Estimates for ideal, clean interfaces

Imm2 SrSi6N8(010) on P41212 TeO2(100) / estimated r²SCAN+rVV10 / work of separation 1.82 J/m²
tetragonal SnO2(100)/tetragonal InGaP2(112) [zincblende (110)] stack / estimated r²SCAN+rVV10 / work of separation 1.25 J/m²